Estimates for ideal, clean interfaces

ScB12(111)/Si(100) interface by estimated r2SCAN+rVV10 (remark: this method failed a lab check: work of separation) => work of separation per unit area 3.36 J/m2
C2/m Lu2Si2O7(010) on Fm-3m BaS(100) by estimated r2SCAN+rVV10 => work of separation per unit area 1.01 J/m2
LaMg3(100)/Ti2GaC(0001) interface by estimated r2SCAN+rVV10 => work of separation per unit area 2.43 J/m2
VRh3(100)/Cu(111) interface by estimated r2SCAN+rVV10 => work of separation per unit area 4.06 J/m2
β-W(110)/Gd2Ti2O7(110) interface by estimated r2SCAN+rVV10 (remark: this method failed a lab check: work of separation) => work of separation per unit area 1.99 J/m2
P63/m Ti3Se4(10-10) on F-43m GaSb(110) by estimated r2SCAN+rVV10 (remark: this method failed a lab check: work of separation) => work of separation per unit area 0.86 J/m2
TmTl(111)/PtIn2(111) interface by estimated r2SCAN+rVV10 => work of separation per unit area 1.98 J/m2
CaMg2N2(10-11)/MgGeAs2(110) interface by estimated r2SCAN+rVV10 => work of separation per unit area 0.72 J/m2
LuRh2(100)/GeAsSe(001) interface by estimated r2SCAN+rVV10 (remark: this method failed a lab check: work of separation) => work of separation per unit area 1.75 J/m2
TiSe(10-10)/Ge(111) interface by estimated r2SCAN+rVV10 (remark: this method failed a lab check: work of separation) => work of separation per unit area 1.25 J/m2
Pm-3m LaPd3(111) on Pm-3m BaSnO3(110) by estimated r2SCAN+rVV10 (remark: this method failed a lab check: work of separation) => work of separation per unit area 1.69 J/m2
Ta(110)/Ca3GeO(121) interface by estimated r2SCAN+rVV10 (remark: this method failed a lab check: work of separation) => work of separation per unit area 1.19 J/m2